Approximate values: calculated results with some random noise added.

The approximate HSE06 hybrid DFT value of the complex binding energy (neutral defects, energy released on pairing) for Si on In's site next to interstitial H in zinc-blende InP (F-43m) is 1.0 eV.
Applied to the C-Ca pair (C_Ga–Ca_Ga) in alpha-GaN, approximate HSE06 hybrid DFT gives the complex binding energy (neutral defects, energy released on pairing) as 4.2 eV.
The approximate HSE06 hybrid DFT complex binding energy (neutral defects, energy released on pairing) for P on Si's site next to a vacancy of Zr in ZrSiO4 (I41/amd) (remark: P_Si–v_Zr can rearrange into a lower defect; the host may rearrange around v_Zr(0)) is about 5.2 eV.
Modelling the S-O pair (S_O–Oᵢ) in monoclinic HfO₂ (remark: S_O–O_i(0) has rearranged away from the named sites) with approximate HSE06 hybrid DFT, one finds that the complex binding energy (neutral defects, energy released on pairing) is 1.7 eV.
The complex binding energy (neutral defects, energy released on pairing) obtained with approximate HSE06 hybrid DFT for the N-Zn pair (N_Si–Zn_Si) in diamond cubic Si (No. 227) is 2.1 eV.
